1. ZrAg₃Se₂ (Cmmm, orthorhombic): ML-r2SCAN meta-GGA universal anisotropy 1.52
2. YZrZn (P4/nmm, tetragonal): ML-r2SCAN meta-GGA universal anisotropy 0.77
3. MgLaAsTe (R3m, rhombohedral): ML-r2SCAN+rVV10 universal anisotropy 0.50
4. BaRaCa4MgZnF16 (Cmc21): ML-r2SCAN meta-GGA universal anisotropy 0.284
5. Ti₃Mn₂Co₅Ni₅Sn₅ (P3m1, trigonal): ML-r2SCAN meta-GGA universal anisotropy 0.60
6. Ba₈PdI₄ (R3̄m, rhombohedral): ML-r2SCAN meta-GGA universal anisotropy 0.83
7. Sc₂Sr₅Bi₃P₂ (I4/mmm, tetragonal): ML-r2SCAN+rVV10 universal anisotropy 0.68
8. Te₂Sr₅Bi₃P₂ (I4/mmm, tetragonal): ML-r2SCAN+rVV10 universal anisotropy 1.31
9. Fr2KAl3F12 (R-3m): ML-r2SCAN meta-GGA universal anisotropy 1.05
10. La₉Al₁₁Zn₆Ge (Cmmm, orthorhombic): ML-r2SCAN meta-GGA universal anisotropy 0.33
11. PbP2Se6 (C2): ML-r2SCAN+rVV10 universal anisotropy 2.19
12. Sc₃Zr₂Sn₃ (P6₃/mcm, hexagonal): ML-r2SCAN meta-GGA universal anisotropy 0.124
13. Cs₄CaTl₂As₂Cl₁₄ (Immm, orthorhombic): ML-r2SCAN+rVV10 universal anisotropy 0.67
14. PrPdSb3 (Cmcm): ML-r2SCAN meta-GGA universal anisotropy 0.60
15. ordered HfMg₀.₅Zn₁.₅ (P3̄m1, trigonal): ML-r2SCAN meta-GGA universal anisotropy 2.07
16. BaSc₂Mn (Cmcm, orthorhombic): ML-r2SCAN meta-GGA universal anisotropy 0.93
17. Ca2Pd4CuZn3 (P-4m2): ML-r2SCAN meta-GGA universal anisotropy 0.51
18. Ba₂PdPt (Amm2, orthorhombic): ML-r2SCAN meta-GGA universal anisotropy 0.37
19. SrMgAg5 (I-4m2): ML-r2SCAN meta-GGA universal anisotropy 0.40
20. NiOCu4 (C2/m): ML-r2SCAN meta-GGA universal anisotropy 1.96
21. Ba5P4 (Cmce): ML-r2SCAN+rVV10 universal anisotropy 0.40
22. Rb₃Sn (P4/mmm, tetragonal): ML-r2SCAN meta-GGA universal anisotropy 1.35
23. Y₅Al₆Si₂Ni₁₀ (Pm, monoclinic): ML-r2SCAN meta-GGA universal anisotropy 0.61
24. Ca₄IrAg (P4/mmm, tetragonal): ML-r2SCAN meta-GGA universal anisotropy 0.78
25. Sr₃Mn₄Al₂₇V₂ (P2, monoclinic): ML-r2SCAN meta-GGA universal anisotropy 0.091
26. Y₂ScRhS₆ (P2₁/c, monoclinic): ML-r2SCAN+U universal anisotropy 0.43
27. Sr₈Fe₅Al₃O₂₀ (P1, triclinic): ML-r2SCAN+U universal anisotropy 0.34
28. Ta₂RhGa (P4/mmm, tetragonal): ML-r2SCAN meta-GGA universal anisotropy 3.9
29. Ag₂CuTlTe₄ (I4̄, tetragonal): ML-r2SCAN+rVV10 universal anisotropy 2.56
30. UNi₄Al (F4̄3m, cubic): ML-r2SCAN meta-GGA universal anisotropy 0.137
31. MnGaCoSe₄ (I4̄, tetragonal): ML-r2SCAN+rVV10 universal anisotropy 0.96
32. Y7Al3 (C2/m): ML-r2SCAN meta-GGA universal anisotropy 0.96